Estimates from a network trained on simulations for possibly hypothetical materials (not simulated directly):

- intermetallic Y6GaCuPd (space group Immm): ML-r²SCAN unscreened plasma frequency 1.8 eV
- intermetallic Co5Ni6Ir (space group Immm): ML-r²SCAN unscreened plasma frequency 5.4 eV
- hafnium gallium nitride (Hf2GaN) (space group R-3m): ML-r²SCAN unscreened plasma frequency 4.6 eV
- La2Sc6Ga3AgAu4 (space group P4/mmm): ML-r²SCAN unscreened plasma frequency 3.0 eV
- intermetallic ScRhPtIn (space group I-4m2): ML-r²SCAN unscreened plasma frequency 5.2 eV
- Y3Mg10Ga2Si5N5 (space group P-4m2): ML-r²SCAN unscreened plasma frequency 2.9 eV
- LuZn2Cu39Ni9Pd (space group P4/nmm): ML-r²SCAN unscreened plasma frequency 4.8 eV
- Mg3Zn2As4 (space group C2/m): ML-r²SCAN unscreened plasma frequency 1.8 eV